Surrogate-model predictions

Formula, Symmetry, Case, Theory, Migration barrier [eV]
HfO2, Pca21, "Re migration by the vacancy mechanism, polar orthorhombic, on Hf's site, paired with a vacancy of Hf, charge -1", ML-r²SCAN, 3.04
4H-CSi, -, "C-vacancy-assisted migration of C-site Cd, q = +2", estimated r²SCAN, 4.65
hcp Co, -, Co-vacancy-assisted migration of Co-site Cd, ML-predicted r²SCAN, 0.95
rock-salt CTa, -, Ta-vacancy-assisted migration of Ta-site In, ML-estimated r²SCAN, 5.11
bixbyite O₃Sc₂, -, "interstitial Br (Brᵢ) diffusion, q = -1", ML-estimated r²SCAN, 1.69
bcc Ta, -, Ta-vacancy-assisted migration of Ta-site C, ML-predicted r²SCAN, 1.45
bulk 2H-Se₂W, -, "interstitial Ta (Taᵢ) diffusion, q = +3", surrogate r²SCAN, 1.69
Ge, -, "interstitial Au (Auᵢ) diffusion, q = +1", ML-estimated r²SCAN, 0.18
β-N₄Si₃, -, "interstitial Sc (Scᵢ) diffusion, q = +1", surrogate r²SCAN, 0.44
wurtzite BeO, -, "Be-vacancy-assisted migration of Be-site Re, q = -2", ML-predicted r²SCAN, 2.44
bixbyite O₃Y₂, -, "interstitial As (Asᵢ) diffusion, q = +5", ML-estimated r²SCAN, 2.17
orthorhombic NiSi, -, Si-vacancy-assisted migration of Si-site Sr, ML-predicted r²SCAN, 2.05